Estimated by a model fitted to DFT

Formula	Space group	System	Theory	Remark	Result
bixbyite In2O3	Ia-3	Be on In's site next to Mn on In's site	ML-HSE	shallow levels aren't counted	donor level (+/0) above Ev 1.14 eV
SiC	P63mc	Mn migration by the vacancy mechanism, 4H, on Si's site, paired with a vacancy of Si, charge -1	ML-estimated r²SCAN	-	migration barrier 4.17 eV
rhombohedral LaAlO3	R-3c	Re incorporated on the Al sublattice neighboring Si incorporated on the La sublattice	surrogate HSE	shallow levels aren't counted	triple donor level (3+/2+) below Ec 2.23 eV
orthorhombic HfO2	Pca2_1	Cr_i diffusion, polar orthorhombic, +6 charge state	surrogate r²SCAN	-	migration barrier 2.34 eV
monoclinic ZrO2	P21/c	As on O's site next to Be on Zr's site	estimated HSE	shallow levels aren't counted	transition level (+/-) above Ev 3.02 eV
Ge-I	-	substitutional Bi atom neighboring a substitutional Te atom	surrogate HSE	-	Eb ((Bi_Ge–Te_Ge)^{3+} from Bi_Ge^{+} + Te_Ge^{2+}, positive if bound) -0.69 eV
β-Si3N4	P6_3/m	O incorporated on the N sublattice neighboring the Mn interstitial	surrogate HSE	shallow levels aren't counted	double donor level (2+/+) above Ev 1.92 eV
HfZrO4	Pc	Na on Zr's site next to Si on Hf's site, an ordered alloy	ML-predicted HSE	-	Eb (Fermi level at the host's own trapped hole's level, positive if bound) 0.38 eV